Machine-learning estimates, not calculations

Within ML-HSE, the complex formed by a silicon atom occupying an oxygen lattice site and a native oxygen interstitial in polar orthorhombic HfO2 (Pca2_1) is found to have a complex binding energy (positive = bound) for neutral pair from neutral constituents of 4.08 eV.
Ag migration by the interstitial mechanism in Al2O3 (R-3c) (corundum, charge 0) was studied in ML-estimated HSE, where its migration barrier equals 1.25 eV.
The complex formed by the silicon vacancy and an interstitial nickel atom in 4H-SiC (P6_3mc) was studied in estimated HSE, where its complex binding energy (positive = bound) for V(Si)^0 + Ni(i)^+ ⇌ (V(Si)–Ni(i))^+ equals 2.53 eV.
Within ML-estimated HSE, As on O's site next to Ta on Zr's site in monoclinic ZrO2 (P21/c) (remark: shallow levels aren't counted) is found to have a triple donor level (3+/2+) above E_v of 2.02 eV.
Within ML-HSE, the complex formed by a native oxygen interstitial and a native oxygen interstitial in alpha-quartz GeO2 (remark: shallow levels aren't counted) is found to have an acceptor level (0/-) below E_c of 1.5 eV.
The complex formed by a rhenium atom occupying a zinc lattice site and an interstitial nickel atom in B4 ZnO was studied in ML-predicted HSE (remark: shallow levels aren't counted), where its triple donor level (3+/2+) above E_v equals 1.3 eV.
Interstitial tungsten (W(i)) diffusion in wurtzite GaN (P6_3mc) (q=+4) was studied in ML-r²SCAN, where its migration barrier equals 1.6 eV.
Within ML-estimated HSE, V(C)-mediated I(C) diffusion in diamond-cubic C (Fd-3m) (q=-1) is found to have a migration barrier of 10.12 eV.